Surrogate-model predictions

formula  symmetry  system  method  result
alpha-tin(II) oxide  -  magnesium–yttrium defect pair (Mg_{Sn}–Y_{Sn})  ML-HSE06  binding energy (positive if they attract) (Fermi level at the valence band's top) 0.09 eV
ferroelectric orthorhombic hafnium(IV) oxide  -  strontium–tungsten defect pair (Sr_{Hf}–W_{Hf})  ML-estimated HSE06  binding energy (positive if they attract) (Sr_Hf(-2) + W_Hf(-4) → Sr_Hf–W_Hf(-6)) -0.87 eV
α-quartz silicon(IV) oxide  P3_221  fluorine–rhenium defect pair (F_{O}–Re_{Si})  ML-predicted HSE06  binding energy (positive if they attract) (F_O(-1) + Re_Si(0) → F_O–Re_Si(-1)) 1.52 eV
theta-aluminum(III) oxide  -  magnesium–niobium defect pair (Mg_{Al}–Nb_{Al})  ML-estimated HSE06  binding energy (positive if they attract) (Mg_Al(-1) + Nb_Al(+2) → Mg_Al–Nb_Al(+1)) 1.1 eV
fluorite calcium difluoride  -  nickel–phosphorus defect pair (Ni_{Ca}–P_{Ca})  ML-estimated HSE06  binding energy (positive if they attract) (Ni_Ca(-1) + P_Ca(-1) → Ni_Ca–P_Ca(-2)) 1.1 eV
ceria (CeO2)  Fm-3m  C on Ce's site next to interstitial Mn  surrogate HSE06  binding energy (positive if they attract) (C_Ce(0) + Mn_i(+4) → C_Ce–Mn_i(+4)) 2.11 eV
diamond-cubic germanium  Fd-3m  chlorine–zinc defect pair (Cl_{Ge}–Zn_{Ge})  ML-HSE06  binding energy (positive if they attract) (Fermi level at the conduction band's bottom) 1.34 eV
zinc-blende Si0.5Ge0.5  F-43m  bismuth–antimony defect pair (Bi_{Si}–Sb_{Si}), modeled as an ordered alloy  ML-HSE06  binding energy (positive if they attract) (between neutral defects) 0.34 eV
h-BN  P63/mmc  Ca on B's site next to F on N's site  ML-predicted HSE06  binding energy (positive if they attract) (Fermi level at the valence band's top) 1.99 eV
tetragonal strontium titanium trioxide  -  molybdenum–antimony defect pair (Mo_{Sr}–Sb_{Sr})  estimated HSE06  binding energy (positive if they attract) (between neutral defects) 0.53 eV
α-gallium mononitride  -  iron–phosphorus defect pair (Fe_{Ga}–P_{Ga})  ML-predicted HSE06  binding energy (positive if they attract) (Fe_Ga(0) + P_Ga(+2) → Fe_Ga–P_Ga(+2)) 0.06 eV
A-lanthanum sesquioxide  -  silicon–nickel defect pair (Si_{La}–Ni_{i})  ML-HSE06  binding energy (positive if they attract) (Si_La(+1) + Ni_i(+1) → Si_La–Ni_i(+2)) 0.73 eV
cubic diindium trioxide  -  yttrium–chromium defect pair (Y_{In}–Cr_{i})  surrogate HSE06  binding energy (positive if they attract) (Y_In(0) + Cr_i(0) → Y_In–Cr_i(0)) 0.1 eV
wurtzite aluminium nitride  P6_3mc  beryllium–lutetium defect pair (Be_{Al}–Lu_{Al})  ML-predicted HSE06  binding energy (positive if they attract) (between neutral defects) 0.27 eV
HfSiO4  I41/amd  Mg on Si's site next to P on Si's site  estimated HSE06  binding energy (positive if they attract) (Mg_Si(-2) + P_Si(-3) → Mg_Si–P_Si(-5)) -1.49 eV
2H-moly disulfide  -  scandium–chlorine defect pair (Sc_{Mo}–Cl_{i})  ML-estimated HSE06  binding energy (positive if they attract) (Sc_Mo(-1) + Cl_i(+1) → Sc_Mo–Cl_i(0)) 1.12 eV
2H-tungsten(IV) selenide  P6_3/mmc  magnesium–molybdenum defect pair (Mg_{W}–Mo_{W})  estimated HSE06  binding energy (positive if they attract) (Mg_W(-3) + Mo_W(0) → Mg_W–Mo_W(-3)) -0.13 eV
zinc-blende GaAs  F-43m  W on Ga's site next to a vacancy of Ga  ML-estimated HSE06  binding energy (positive if they attract) (Fermi level at mid-gap) 1.53 eV
β-carborundum  -  aluminum–germanium defect pair (Al_{Si}–Ge_{Si})  ML-estimated HSE06  binding energy (positive if they attract) (Fermi level at the conduction band's bottom) -0.07 eV
tetragonal rutile tin(IV) oxide  -  nitrogen–titanium defect pair (N_{O}–Ti_{Sn})  surrogate HSE06  binding energy (positive if they attract) (N_O(+4) + Ti_Sn(+1) → N_O–Ti_Sn(+5)) 1.11 eV
indium gallium zinc oxide  P2/m  calcium–tin defect pair (Ca_{In}–Sn_{Ga}), modeled as an ordered alloy  ML-predicted HSE06  binding energy (positive if they attract) (Ca_In(0) + Sn_Ga(+1) → Ca_In–Sn_Ga(+1)) 0.06 eV
zinc-blende ZnSe  F-43m  Cl on Se's site next to P on Zn's site  estimated HSE06  binding energy (positive if they attract) (between neutral defects) 1.8 eV
diamond cubic elemental silicon  Fd-3m  gold–cobalt defect pair (Au_{Si}–Co_{i})  ML-estimated HSE06  binding energy (positive if they attract) (Fermi level at the valence band's top) 0.46 eV
magnesium monoxide  Fm-3m  iron–vacancy defect pair (Fe_{Mg}–V_{O})  ML-estimated HSE06  binding energy (positive if they attract) (between neutral defects) 0.58 eV
baddeleyite (zirconium(IV) oxide)  -  aluminum–tungsten defect pair (Al_{Zr}–W_{Zr})  ML-estimated HSE06  binding energy (positive if they attract) (Al_Zr(0) + W_Zr(+2) → Al_Zr–W_Zr(+2)) 0.36 eV
cubic yttrium sesquioxide  Ia-3  vacancy–carbon defect pair (V_{O}–C_{i})  ML-predicted HSE06  binding energy (positive if they attract) (v_O(+2) + C_i(+2) → v_O–C_i(+4)) -0.24 eV
rutile germanium(IV) oxide  P4_2/mnm  carbon–tungsten defect pair (C_{Ge}–W_{Ge})  estimated HSE06  binding energy (positive if they attract) (Fermi level at mid-gap) 0.77 eV
HfZrO4  Pc  Ca on Hf's site next to Ca on Hf's site, an ordered alloy  estimated HSE06  binding energy (positive if they attract) (Fermi level at the conduction band's bottom) -0.65 eV
β-Ga2O3  C2/m  Mn on Ga's site next to Ti on Ga's site  ML-HSE06  binding energy (positive if they attract) (between neutral defects) 1.34 eV
CuAu-I ordered In0.5Ga0.5As  -  beryllium–lanthanum defect pair (Be_{In}–La_{Ga}), modeled as an ordered alloy  ML-predicted HSE06  binding energy (positive if they attract) (Be_In(-1) + La_Ga(0) → Be_In–La_Ga(-1)) 0.34 eV
rhombohedral LaAlO3  R-3c  Sr on Al's site next to Ti on Al's site  ML-predicted HSE06  binding energy (positive if they attract) (Sr_Al(-1) + Ti_Al(0) → Sr_Al–Ti_Al(-1)) 0.06 eV